Task: estimate the ML-DFT (r2SCAN) result for the Ti₃SiC₂/Si(110) interface, with interfacial Be.
Answer: interface energy 0.4 J/m²

Q: What does ML-r2SCAN+rVV10 give for the VTe₂/1L SnS contact?
A: The unrelaxed work of separation is 0.4 J/m².

Q: What does ML-DD-RSH-CAM give for substitutional Nb on the Te site in CsLiTe (P4/nmm) (remark: further charges may be stable)?
A: The transition level above valence band (+1/0) is 1.8 eV.

Q: What does ML-r2SCAN+rVV10 give for the Au(111)/1L WSe₂ contact?
A: The unrelaxed work of separation is 0.6 J/m².

Q: What does ML-DFT (r2SCAN) give for non-crystalline Ti₀.₅₉B₀.₄₁ (remark: a learned potential made the glass)?
A: The formation energy is -0.4 eV/atom.

Q: What does ML-hybrid DFT (HSE06) give for substitutional Al on the Si site in Cu₂ZnSiTe₄ (I-42m) (remark: further charges may be stable)?
A: The transition level above valence band (0/-1) is 0.0 eV.

Task: estimate the ML-DFT (r2SCAN) result for Ba3V2Ga8Sn5 (P4/mmm).
Answer: phonon-limited resistivity at 300 K 76 μΩ cm

Q: What does ML-r2SCAN+rVV10 give for the Cu₃Au(111)–δ-MoN-type MoN(10−11) interface (remark: this method failed a lab check)?
A: The work of separation is 2.7 J/m².